crystal; space group; case; functional; result
Ba2MgN2; I4/mmm; neutral N vacancy, N-rich; ML-r²SCAN; defect formation energy 1.29 eV
GaAgV; P4/nmm; -; ML-r²SCAN; bulk modulus 115 GPa